Surrogate-model predictions for possibly hypothetical materials (not calculations):

With ML-r²SCAN with HSE06 band edges, we obtain for Lu5Si3 on 3C-SiC(110) (remark: this method failed a lab check) an electron barrier of 0.55 eV.
With ML-r²SCAN+rVV10 with HSE06 band edges, we obtain for a Bi-for-Pb substitution in PbS (space group Pnma) (remark: further charges may be stable) a transition level above valence band (+1/0) of 1.45 eV.
Calculations on the (010) surface of SrTi₄CuO₁₀ (space group P1̄) (from the bulk band edges) with ML-r²SCAN yield an ionization energy of 5.93 eV.
Calculations on a-Si₀.₅₂Y₀.₃₉Ta₀.₀₉O₀.₉₈₄N₀.₅₇₈ with an ML model of a learned potential yield a density of 4.43 g/cm³.
With ML-r²SCAN, we obtain for the (011̄2) surface of AgSn₂(TaO₄)₃ (space group R3̄c) (from the bulk band edges) an ionization energy of 7.34 eV.
With ML-r²SCAN+rVV10, we obtain for Sr₄Si₃Ge₂As₄Pt₂ (space group R3) a formation energy of -0.83 eV per atom.
Calculations on the (100) surface of SiPN3 (space group P21) with ML-r²SCAN yield an ionization energy of 7.89 eV.
Calculations on a neutral missing Fe atom in Fe₆Ni₅Rh (space group Cmmm) (in the iron-rich limit) with ML-r²SCAN yield a formation energy of 1.61 eV.